Predictions of a model fitted to DFT (not first-principles results).

Task: estimate the ML-DFT (r2SCAN) result for PdPt3La4 [Pmm2].
Answer: maximum plasma energy ħω_p 5.40 eV

Task: estimate the ML-DFT (r2SCAN) result for Hf2Zn2Al [Cmmm].
Answer: maximum plasma energy ħω_p 4.35 eV

Task: estimate the ML-DFT (r2SCAN) result for Zr9Pt2P4 [P4/mbm].
Answer: maximum plasma energy ħω_p 3.24 eV

Task: estimate the ML-r2SCAN+rVV10 result for Y5GeBi4 [I4/m].
Answer: maximum plasma energy ħω_p 3.09 eV

Q: What does ML-DFT (r2SCAN) give for V5N4 [P63/mcm]?
A: The maximum plasma energy ħω_p is 3.04 eV.

Task: estimate the ML-DFT (r2SCAN) result for Au5Ag4Ge [P4/mmm].
Answer: maximum plasma energy ħω_p 7.19 eV

Q: What does ML-DFT (r2SCAN) give for Al3RuSc4 [P4/mmm]?
A: The maximum plasma energy ħω_p is 3.45 eV.

Q: What does ML-DFT (r2SCAN) give for Al4ZnTi4 [I4/mmm]?
A: The maximum plasma energy ħω_p is 3.41 eV.

Q: What does ML-DFT (r2SCAN) give for RhNi4Ca2As3 [R-3m]?
A: The maximum plasma energy ħω_p is 4.05 eV.

Q: What does ML-DFT (r2SCAN) give for InCu6Ti5 [Immm]?
A: The maximum plasma energy ħω_p is 3.02 eV.

Q: What does ML-DFT (r2SCAN) give for RuY2Sc2 [C2/m]?
A: The maximum plasma energy ħω_p is 2.39 eV.

Task: estimate the ML-DFT (r2SCAN) result for ZrC [R-3m].
Answer: maximum plasma energy ħω_p 3.53 eV

Q: What does ML-DFT (r2SCAN) give for Sr2AlGa3 [Fmmm]?
A: The maximum plasma energy ħω_p is 3.91 eV.

Q: What does ML-DFT (r2SCAN) give for Y5Si3S [P63/mcm]?
A: The maximum plasma energy ħω_p is 1.94 eV.

Q: What does ML-DFT (r2SCAN) give for Ag2Ba8Sc [C2/m]?
A: The maximum plasma energy ħω_p is 1.46 eV.

Task: estimate the ML-DFT (r2SCAN) result for MoReB [Fmmm].
Answer: maximum plasma energy ħω_p 5.84 eV

Task: estimate the ML-DFT (r2SCAN) result for GaCuTi2 [P4/mmm].
Answer: maximum plasma energy ħω_p 4.92 eV

Task: estimate the ML-DFT (r2SCAN) result for BaSrCa2 [P4mm].
Answer: maximum plasma energy ħω_p 2.38 eV

Task: estimate the ML-r2SCAN+rVV10 result for AmLaCs2Se8 [Pca21].
Answer: maximum plasma energy ħω_p 1.28 eV

Q: What does ML-DFT (r2SCAN) give for Cu2La7 [P-62m]?
A: The maximum plasma energy ħω_p is 2.31 eV.

Task: estimate the ML-DFT (r2SCAN) result for Ir2Pd3Mn [Cmmm].
Answer: maximum plasma energy ħω_p 4.39 eV

Task: estimate the ML-DFT (r2SCAN) result for UOW [P4/nmm].
Answer: maximum plasma energy ħω_p 2.73 eV

Q: What does ML-DFT (r2SCAN) give for Pd2Ni2GaZnCa8Sr8 [Cm]?
A: The maximum plasma energy ħω_p is 2.27 eV.

Q: What does ML-DFT (r2SCAN) give for MgSe2Pd9 [I4/mmm]?
A: The maximum plasma energy ħω_p is 3.53 eV.